A fitted model's guesses for known or invented materials (not first-principles results)

ZrZn<sub>3</sub> [I4/mmm], (101) slab
functional: ML-r2SCAN meta-GGA
work function: 4.3 eV

Hf<sub>4</sub>Li<sub>3</sub> [I4/mmm], (001) slab
functional: ML-r2SCAN meta-GGA
work function: 2.9 eV

Al<sub>4</sub>O<sub>3</sub>(AsO<sub>4</sub>)<sub>2</sub> [R32]
functional: ML-r2SCAN meta-GGA
hole mass: 7 m_e

InZn [Pm-3m], (110) slab
functional: ML-r2SCAN meta-GGA
surface energy: 0.4 J/m²

Hf<sub>3</sub>Cd<sub>3</sub>SiGe<sub>2</sub>O<sub>15</sub> [P2<sub>1</sub>/c], Ge-on-Hf antisite defect, in the growth that favours it most
functional: ML-r²SCAN with HSE06 band edges
remark: further charges may be stable
formation energy with Fermi level in mid gap: 1.1 eV

Pt<sub>5</sub>SiSb [P4/mmm], (112) slab
functional: ML-RPBE
adsorption energy of OH by RPBE: 0.1 eV

Mg<sub>9</sub>Re<sub>2</sub>Te<sub>2</sub>P<sub>12</sub>N<sub>28</sub> [P6<sub>3</sub>]
functional: ML-HSE06 hybrid DFT
estimated band gap: 2.3 eV

Cs2KLi2HgSb2I12 [P-1]
functional: ML-r²SCAN+rVV10
shear modulus: 6 GPa